# A fitted model's guesses for materials that may not exist

amorphous Lu68Zn32 oxide
functional: ML-r2SCAN+rVV10
remark: a learned potential made the glass
energy of formation ΔEf: -3.08 eV atom⁻¹

cubic BaO(100)/rhombohedral B₆P(0001) heterojunction, lattice match 2
functional: ML-r2SCAN+rVV10 with HSE06 band edges
valence band offset ΔEv (positive if lower in the substrate): 0.04 eV

a-Si-S-Ge (20 at.% S and 18 at.% Ge, balance Si)
functional: ML-r2SCAN+D3
remark: a learned potential made the glass
per-atom formation energy: -0.29 eV atom⁻¹

Al2Ga6Sn2GeSb3Te2 [P4], at 300 K
functional: ML-r2SCAN+rVV10
isotopically pure lattice thermal conductivity: 10.0 W m⁻¹ K⁻¹